Machine-learning estimates, not calculations

ML-estimated hybrid DFT (HSE06) gives a C_O-V_Sn pair in rutile O2Sn a pairing energy (neutral defects, energy cost of separating the pair) of 7.64 eV. ML-estimated hybrid DFT (HSE06) gives a B_Ga-H_i pair in β-Ga2O3 a pairing energy (neutral defects, energy cost of separating the pair) of 0.57 eV. ML-predicted hybrid DFT (HSE06) gives a Be_i-O_i pair in o-HfO2 (#29) a pairing energy (Fermi level at the conduction band minimum, energy cost of separating the pair) of 0.15 eV. ML-predicted hybrid DFT (HSE06) predicts that In at the C position next to vanadium at the Si position in 4H-CSi has a pairing energy (In_C⁰ + vanadium_Si⁺ ⇌ (In_C-vanadium_Si)⁺, energy cost of separating the pair) of 1.43 eV. surrogate hybrid DFT (HSE06) gives Si on Ga's site next to interstitial Na in wurtzite GaN (P63mc) a pairing energy (Fermi level at the valence band maximum, energy cost of separating the pair) of -0.49 eV. surrogate hybrid DFT (HSE06) gives a V_N-V_N pair in β-N4Si3 (#176) a pairing energy (V_N⁺ + V_N⁺ ⇌ (V_N-V_N)²⁺, energy cost of separating the pair) of -0.17 eV. estimated hybrid DFT (HSE06) predicts that a C_O-Li_i pair in monoclinic O2Zr has a pairing energy (C_O²⁻ + Li_i⁺ ⇌ (C_O-Li_i)⁻, energy cost of separating the pair) of 0.75 eV. estimated hybrid DFT (HSE06) gives Re on Al's site next to Y on Al's site in wurtzite AlN (P63mc) a pairing energy (Re_Al⁺ + Y_Al⁰ ⇌ (Re_Al-Y_Al)⁺, energy cost of separating the pair) of 0.2 eV. ML-hybrid DFT (HSE06) gives a V_C-Na_i pair in cubic C (#227) a pairing energy (V_C⁻ + Na_i⁺ ⇌ (V_C-Na_i)⁰, energy cost of separating the pair) of 4.27 eV. ML-predicted DFT (r2SCAN) gives Sb hopping between interstitial positions in garnet Al5O12Y3 (#230) (charge state +3) a migration barrier of 1.15 eV. surrogate hybrid DFT (HSE06) predicts that Cl on O's site next to Nb on Zn's site in wurtzite ZnO (P63mc) has a pairing energy (Fermi level in the middle of the gap, energy cost of separating the pair) of -1.46 eV. ML-hybrid DFT (HSE06) gives a Cl_Se-Fe_W pair in 2H-Se2W a pairing energy (Cl_Se⁺ + Fe_W⁰ ⇌ (Cl_Se-Fe_W)⁺, energy cost of separating the pair) of 0.29 eV. ML-estimated hybrid DFT (HSE06) predicts that As on Si's site next to interstitial H in Si2N2O (Cmc21) (remark: shallow levels aren't counted) has a (2+/0) defect level above the top of the valence band of 2.22 eV. ML-estimated hybrid DFT (HSE06) gives a Ba_Zn-W_Ga pair in monoclinic GaInO4Zn (#10) (ordered alloy) a pairing energy (neutral defects, energy cost of separating the pair) of 0.01 eV. ML-estimated DFT (r2SCAN) gives Mo hopping between interstitial positions in α-quartz GeO2 (#152) (charge state +3) a migration barrier of 0.93 eV. ML-predicted hybrid DFT (HSE06) gives As on B's site next to La on B's site in cubic BAs (F-43m) a pairing energy (As_B⁰ + La_B⁰ ⇌ (As_B-La_B)⁰, energy cost of separating the pair) of 0.08 eV.